Estimates from a network trained on simulations for materials that may not exist

trigonal AlGe₂S (#164), temperature: 300; ML-r2SCAN+D4; κL (avg., isotopically pure, 300 K, r2SCAN-BTE): 21 W/mK
cubic SrPd₂ (100)/tetragonal Sr₃Ti₂O₇ (001) stack; ML-r2SCAN+rVV10 with HSE06 band edges (remark: this method failed a lab check); electron Schottky barrier: 0.3 eV
ZnZrWOx glass (Zn:Zr:W = 56:25:19); ML-r2SCAN+rVV10 (remark: a learned potential made the glass); energy of formation ΔEf: -2.4 eV/atom
amorphous Ta47Fe27Hf26 oxide; ML-r2SCAN+rVV10 (remark: a learned potential made the glass); density: 7.7 g cm⁻³
Cu2BeSnTe4 (I-42m), Cu migration by the interstitial mechanism, path: the easiest; ML-r2SCAN+rVV10 on a learned potential's paths; migration energy ΔEm: 0.2 eV
SiTaMgOx glass (Si:Ta:Mg = 67:29:4); an ML model of a learned potential; density: 3.6 g cm⁻³
monoclinic Fe₄SiAu₃ (#6); ML-DFT (r2SCAN); formation energy: 0.0 eV/atom
orthorhombic ScAlN₂ (010) [wurtzite (10-10)]/cubic MgTe₂ (100) interface; ML-r2SCAN+rVV10 (remark: this method failed a lab check); W_sep: 1.2 J m⁻²
amorphous C56H44 at 2.476 g/cm³; ML-r2SCAN+rVV10 (remark: a learned potential made the glass); energy of formation ΔEf: 0.2 eV/atom
monoclinic La₂YbMoO₆ (#14); ML-PBEsol+U; ε(0): 24
film of crystalline HfMoC₂ on a-HfO₂; ML-DFT (r2SCAN) (remark: a learned potential made the glass); work of adhesion Wad for rigid separation: 2.0 J m⁻²
interface of Ge with Al₀.₀₆₂₅Ga₀.₉₃₇₅P₀.₆₈₇₅Sb₀.₃₁₂₅ grown on GaAs(001); ML-HSE06 + spin-orbit coupling (remark: this method failed a lab check); Ec(second layer) - Ec(first layer): 0.3 eV
Lu7TiTa8O32 (C2); ML-hybrid DFT (HSE06); ε∞: 4.2
cubic MgSe (100) on tetragonal AlInP₂ (100) [zincblende (110)], lattice match 2; ML-r2SCAN+rVV10 with HSE06 band edges; Ev(film) - Ev(substrate): -0.8 eV
BiCrBPTe6 (P21); ML-r2SCAN+rVV10; predicted energy band gap: 0.5 eV
monoclinic Ba₂CaPuO₆ (#11); ML-r2SCAN+U; formation energy: -3.1 eV/atom
orthorhombic strontium thorate (#62), (101) facet; an ML model of the study of adsorption in HSE06 (starting from r2SCAN's structures); ΔE_F* (HSE06): 0.0 eV
trigonal Ta₃SClBr₆ (#156); ML-r2SCAN+rVV10; predicted energy band gap: 1.0 eV
Pb (111) on an YTaO₄ (010) substrate; ML-r2SCAN+rVV10 (remark: this method failed a lab check); W_sep: 0.3 J m⁻²
orthorhombic BT4 (#59), Hᵢ; ML-r2SCAN with HSE06 band edges (remark: further charges may be stable); (0/−) acceptor level above the valence band: 4.1 eV
rhombohedral ordered Ba₃.₅Ca₃.₅Zn₄Ga₄ (#160); ML-DFT (r2SCAN); bulk modulus B0: 31 GPa
cubic CdSc₃Ag₄ (#221); ML-DFT (r2SCAN); bulk modulus B0: 90 GPa
a-Nb₂Sr₂O₇–InAs interface; ML-r2SCAN with hybrid band edges (remark: a learned potential made the glass; this method failed a lab check); conduction band discontinuity (insulator minus the semiconductor): 2.9 eV
Y on amorphous Al2O3; ML-DFT (r2SCAN) (remark: a learned potential made the glass); work of adhesion Wad for rigid separation: 4.1 J m⁻²
spinel ZnCr₂Se₄, Cr and Zn on each other's sites, charge: 0; ML-DFT (r2SCAN); energy cost of swapping two nearby atoms: 1.9 eV
orthorhombic K₂ZrClF₇ (#65), (221) facet, from the bulk band edges; ML-DFT (r2SCAN); ionisation energy: 7.7 eV
monoclinic Sc₂Al₂CrBiB₂O₁₂ (#4); ML-r2SCAN+U and HSE06; ε∞: 4.1
monoclinic Cs₂Np₂GaAsO₅F₈ (#5); ML-DFT (r2SCAN); me*: 30 mₑ
Gd2TaCd4WO12 (P21); ML-r2SCAN+U and HSE06; ε∞: 4.7
interface of Cd₀.₅₆₂₅Mg₀.₄₃₇₅S₀.₈₇₅Te₀.₁₂₅ with Hg₀.₁₂₅Zn₀.₅Mg₀.₃₇₅Se grown on GaAs(001); ML-HSE06 + spin-orbit coupling (remark: this method failed a lab check); Ec(second layer) - Ec(first layer): 0.0 eV
monoclinic ordered Hf₀.₄Zr₀.₆NiSn₃ (#6); ML-DFT (r2SCAN); G-modulus: 49 GPa
triclinic Ti₂O₃(NO₃)₂ (#2), V_Ti⁰, Ti-rich growth conditions; ML-r2SCAN+U; E_f: 13.5 eV